{"formula": "CsSi", "sg": "No. 51", "case": "silicon diffusion via vacancies, path: the easiest", "xc": "ML-r2SCAN on a learned potential's paths", "migration energy barrier [eV]": 0.93}
{"formula": "amorphous Sr0.51La0.4Al0.09O1.25", "xc": "ML-r2SCAN+rVV10", "remark": "a learned potential made the glass", "formation energy relative to the pure elements [eV per atom]": -3.29}
{"formula": "fcc Pd", "case": "Cr as a dilute alloying solute", "xc": "ML-r2SCAN meta-GGA", "solution energy E_sol (elemental solute reference) [eV]": -0.69}
{"formula": "mercury in copper at 400 K", "xc": "ML-r2SCAN meta-GGA", "free energy of grain boundary segregation [eV]": -0.55}
{"formula": "Ag4In5Li5Se20Tl4Zn2", "sg": "No. 82", "xc": "ML-r2SCAN+rVV10", "G [GPa]": 14.2}
{"formula": "La3CoSn", "sg": "P-1", "xc": "ML-r2SCAN meta-GGA", "room-temperature resistivity [uOhm cm]": 225}
{"formula": "MgTe0.8125Se0.1875/CdS0.5Se0.3125Te0.1875 heterostructure on GaSb(001)", "xc": "ML-HSE06 with spin–orbit coupling", "remark": "this method failed a lab check", "conduction band offset Ec(CdS0.5Se0.3125Te0.1875) − Ec(MgSe0.1875Te0.8125) [eV]": -1.46}
{"formula": "Cl4Cs4Hg2N5O14Tl", "sg": "No. 194", "xc": "ML-r2SCAN meta-GGA", "remark": "without LO-TO splitting", "maximum zone-center phonon frequency (no LO-TO splitting) [cm^-1]": 1456}
{"formula": "C3Ca7F8N6", "sg": "No. 164", "xc": "ML-r2SCAN meta-GGA", "G [GPa]": 23.5}
{"formula": "amorphous Ta0.64Si0.27Hf0.09O2.32", "xc": "ML-r2SCAN meta-GGA", "remark": "a learned potential made the glass", "static dielectric constant": 12.5}
{"formula": "film of NbO on diamond(100)", "xc": "ML-r2SCAN with HSE06 band edges", "remark": "this method failed a lab check", "n-type SBH [eV]": 4.08}
{"formula": "Y2Zn2O5", "sg": "C2", "xc": "ML-r2SCAN meta-GGA", "remark": "without LO-TO splitting", "maximum zone-center phonon frequency (no LO-TO splitting) [cm^-1]": 614}
{"formula": "amorphous La0.64Ti0.2Al0.09Hf0.07O1.64", "xc": "ML-r2SCAN+rVV10", "remark": "a learned potential made the glass", "formation energy relative to the pure elements [eV per atom]": -3.65}
{"formula": "BiCa3GeI11In2", "sg": "No. 2", "case": "(021)-oriented surface", "xc": "ML-r2SCAN+rVV10", "surface energy γ [J m-2]": 0.19}
{"formula": "film of cubic PaN(110) on cubic MgS(100)", "xc": "ML-r2SCAN+rVV10 with HSE06 band edges", "remark": "this method failed a lab check", "n-type SBH [eV]": 0.72}
{"formula": "As4Cu4Sc3", "sg": "No. 164", "xc": "ML-r2SCAN meta-GGA", "plasma energy ħω_p [eV]": 2.68}
{"formula": "Sb2SeO2", "sg": "Pnma", "case": "(011) surface", "xc": "ML-r2SCAN+rVV10", "surface energy γ [J m-2]": 0.27}
{"formula": "Cl5NbP4S10", "sg": "No. 2", "xc": "ML-HSE06 hybrid DFT", "predicted energy band gap [eV]": 2.51}
{"formula": "CoFe2O6Tc", "sg": "No. 146", "xc": "ML-r2SCAN+U", "ΔEf [eV per atom]": -1.58}
{"formula": "amorphous Sn0.65Hf0.17W0.11In0.07O2.08", "xc": "ML-r2SCAN meta-GGA", "remark": "a learned potential made the glass", "static dielectric constant": 15.3}
{"formula": "ErMn3O24P6", "sg": "No. 146", "xc": "ML-r2SCAN+U", "incompressibility [GPa]": 65}
{"formula": "amorphous Se0.4Ge0.27As0.17Te0.16", "xc": "ML-r2SCAN+D3", "remark": "a learned potential made the glass", "energy of formation (E_form) [eV per atom]": -0.05}
{"formula": "GeO2", "sg": "Pbca", "case": "O migration by the vacancy mechanism, charge: -2, path: the easiest", "xc": "ML-r2SCAN on a learned potential's paths", "migration energy barrier [eV]": 1.30}
{"formula": "Bi2CaO6", "sg": "No. 162", "xc": "ML-HSEsol", "ΔEf [eV per atom]": -1.37}
{"formula": "La4Cu3", "sg": "I-43d", "case": "(100) surface", "xc": "an ML model of the study of adsorption in HSE06+D4 (starting from r2SCAN's structures)", "H* adsorption energy ΔE_ads (hybrid DFT, HSE06+D4) [eV]": -0.99}
{"formula": "YAlN2", "sg": "Pna21", "xc": "ML-r2SCAN meta-GGA", "hole effective mass mp* [m_e]": 1.72}
{"formula": "La2InN3", "sg": "C2/c", "xc": "ML-HSE06 with spin-orbit coupling where it matters, over all directions", "electron band mass [m_e]": 0.85}
{"formula": "Fe5Ni6Zr", "sg": "No. 185", "xc": "ML-r2SCAN meta-GGA", "plasma energy ħω_p [eV]": 3.24}
{"formula": "CaCu2S2", "sg": "No. 164", "case": "arsenic substituting for sulfur (As(S)), at the allowed chemical potentials that minimize its formation energy", "xc": "ML-r2SCAN with HSE06 band edges", "remark": "further charges may be stable", "E_form (EF at midgap) [eV]": 0.80}
{"formula": "Cc Cu2GeSe3(010) on Fm-3m MnS(100)", "xc": "ML-r2SCAN+rVV10 with HSE06 band edges", "valence band offset Ev(Cu2GeSe3) − Ev(MnS) [eV]": 0.88}
{"formula": "Ti5AlV2N8", "sg": "P-42m", "xc": "ML-r2SCAN meta-GGA", "G [GPa]": 191}
{"formula": "a-SiO2/(Rb,In)Ox/a-HfO2 (Rb:In = 75:25 in the interlayer)", "xc": "ML-r2SCAN meta-GGA", "remark": "a learned potential made the glass; this method failed a lab check; the HfO2 is largely crystalline", "Vt shift [V]": -1.706}